| Compound | Symmetry | Case | Functional | Remark | Result |
|---|---|---|---|---|---|
| P4̄m2 Ga₂AsP (112) [zincblende (110)]/Pm3̄m BaSnO₃ (110) junction, coincidence cell 3 | - | - | ML-r2SCAN+rVV10 with HSE06 band edges | - | valence band offset of the film with respect to the substrate 2.99 eV |
| NbV₆Ge₆ | P6/mmm, no. 191 | neutral vacancy on the niobium sublattice (v_Nb), niobium-rich environment | ML-r2SCAN meta-GGA | - | ΔEf 2.46 eV |
| C₁₄H₁₅NO₆ | P1̄, no. 2 | - | ML-r2SCAN+rVV10 | - | hole mass 10.6 mₑ |
| amorphous Si70B30 oxynitride with 6% N | - | - | ML-r2SCAN+rVV10 | a learned potential made the glass | energy of formation -2.72 eV/atom |
| Zn₇CdC₂N₁₄ | Fmmm, no. 69 | - | ML-r2SCAN meta-GGA | - | B0 114 GPa |
| NH₄TiOF₃ | Pma2, no. 28 | - | ML-r2SCAN+rVV10 | - | G 22.7 GPa |
| ScNbInRuF14 | Pm | - | ML-r2SCAN+rVV10 | - | hole mass 33 mₑ |
| NiAl(110) on N-ended Ti3AlN(111) (antiperovskite structure) | - | - | ML-r2SCAN+rVV10 | this method failed a lab check | ideal work of separation (W_sep) 3.14 J/m² |
| aluminium sulphide (Al₂S₃) | I4̄2d, no. 122 | (310)-oriented surface | ML-r2SCAN meta-GGA | - | E_surf 0.56 J/m² |
| Ru₂TaSi(102) | P4/mmm, no. 123 | - | ML-r2SCAN meta-GGA | - | r2SCAN-calculated hydrogen adsorption energy ΔE_H -0.89 eV |
| CsSiO(OH)₃ | P6₃, no. 173 | - | ML-r2SCAN+rVV10 | - | predicted VBM–CBM gap 5.61 eV |
| amorphous Zr60Ta21Lu19 oxide | - | - | ML-r2SCAN+rVV10 | a learned potential made the glass | E 126 GPa |
| I4₁/amd Mo₂N (001) on top of I4/mcm W₅Si₃ (110) | - | - | ML-r2SCAN+rVV10 | this method failed a lab check | separation work 4.02 J/m² |
| Zn₂Ga₂O₅ | Imma, no. 74 | - | ML-r2SCAN meta-GGA | - | B0 187 GPa |
| LaScO₃/SrHfO₃ heterojunction, strained to CaHf₀.₅Sn₀.₅O₃ (001) | - | - | an ML model of a dielectric-dependent hybrid + spin-orbit coupling | this method failed a lab check | conduction band offset of the second layer with respect to the first layer -0.40 eV |
| Ag(NH₃)I | Cmc2₁, no. 36 | - | ML-r2SCAN+rVV10 | without LO-TO splitting | top zone-centre optical mode 3485 cm^-1 |
| Cr₁₇Ir₆AsO₃₆ | P1, no. 1 | - | ML-r2SCANh | - | predicted VBM–CBM gap 2.31 eV |
| P4̄3m Cu₃NbSe₄ (110)/Fm3̄m MgSe (100) junction | - | - | ML-r2SCAN+rVV10 with HSE06 band edges | - | valence band offset of the film with respect to the substrate 0.44 eV |
| Sr3ZrSe5 | P21/c | - | ML-r2SCAN meta-GGA | - | ε(0) 20.9 |
| MgZnSSe | R3m, no. 160 | - | ML-HSE06+D3 | - | formation energy per atom -1.19 eV/atom |
| Zn₀.₃₅Si₀.₂₉Te₀.₂₆Ba₀.₁O₁.₅₅ glass | - | - | ML-r2SCAN with HSE06's shift | a learned potential made the glass; this method failed a lab check | predicted Tauc band gap 4.04 eV |
| LaInS2 | P63/mmc | - | ML-r2SCAN+rVV10 | - | G 18.9 GPa |
| Sr₄RhTaO₈ | Cmmm, no. 65 | nitrogen-on-oxygen substitution (N_O) | ML-r2SCAN with HSE06 band edges | further charges may be stable | transition level ε(-1/0) measured from the VBM 1.11 eV |
| Al2Mo3O12 | Pbcn | F on O's site, in the growth that favours it most | ML-r2SCAN with HSE06 band edges | further charges may be stable | formation energy with the Fermi level at midgap 0.83 eV |